Estimated by a model fitted to DFT

Calculations on a complex of Si at the Ca position and vanadium at an interstitial site in α-calcium fluoride with ML-estimated HSE06 yield a pairing energy (energy cost of separating the pair) for neutral defects of 2.13 eV. Calculations on the B_Si-Sc_C pair in 4H-SiC with ML-predicted HSE06 yield a binding energy for B_Si(0) + Sc_C(+2) → B_Si–Sc_C(+2) of 2.63 eV. With surrogate HSE06, we obtain for a complex of a W atom occupying a Hf site and an extra, interstitial C atom in hafnon, HfSiO4 a E_B (neutral) of 1.79 eV. With surrogate HSE06, we obtain for fluorine substituting for oxygen paired with niobium replacing a hafnium atom in baddeleyite-type HfO2 a binding energy (positive if they attract) (F_O(+1) + Nb_Hf(-1) → F_O–Nb_Hf(0)) of 0.44 eV. With ML-estimated HSE06, we obtain for the first-neighbour pair formed by a single As atom replacing Si and one Ca atom in place of a host Si atom in α-quartz SiO2 (P3221) an association energy for As_Si(+1) + Ca_Si(-2) → As_Si–Ca_Si(-1) of 2.58 eV. With ML-predicted HSE06, we obtain for the Cu_Ga-V_Ga pair in In0.5Ga0.5As, with In and Ga in alternate (001) planes (the real alloy is mostly random) a binding energy (positive if they attract) (between neutral defects) of 0.6 eV. Calculations on the Ca_In-La_In pair in bixbyite In2O3 with ML-estimated HSE06 yield a fixed-charge binding energy for Ca_In(0) + La_In(0) → Ca_In–La_In(0) of 0.34 eV. Calculations on the Al_Si substitutional defect in the first coordination shell of one Ba atom in place of a host Si atom in diamond cubic Si (Fd-3m) with ML-estimated HSE06 yield a binding energy (positive if they attract) (between neutral defects) of 1.69 eV.